These calculated values have been blurred a little, so none is exact

When the nitrogen–hydrogen complex (N_B–H_i) in hexagonal boron nitride is calculated with approximate HSE06 hybrid DFT (remark: the host may rearrange around N_B(-1)), the pairing energy (N_B^{-1} + H_i^{-1} → (N_B-H_i)^{-2}, isolated defects minus complex) is 1.62 eV.